Estimated by a model fitted to DFT

Crystal, Symmetry, Case, Functional, Result
beta-Ga2O3, C2/m, N on O's site next to Si on O's site, ML-estimated HSE06, binding energy (positive if they attract) (N_O(-1) + Si_O(+4) → N_O–Si_O(+3)) 3.03 eV
monoclinic zirconia, P2₁/c, Sn(Zr)–Mnᵢ center, surrogate HSE06, binding energy (positive if they attract) (Sn_Zr(-1) + Mn_i(0) → Sn_Zr–Mn_i(-1)) 0.58 eV